Learned estimates of DFT results for materials that may not exist (not calculations):

1. orthorhombic K9SbSe10O3 in F222: ML-r2SCAN cohesive energy per atom 3.06 eV atom⁻¹
2. orthorhombic NbO2BrF4 in Pnma: ML-r²SCAN+rVV10 cohesive energy per atom 4.30 eV atom⁻¹
3. orthorhombic ScAgS2 in Pmc2_1: ML-r²SCAN+rVV10 cohesive energy per atom 4.80 eV atom⁻¹
4. MgPt2Au10 in Fmmm: ML-r2SCAN cohesive energy per atom 3.74 eV atom⁻¹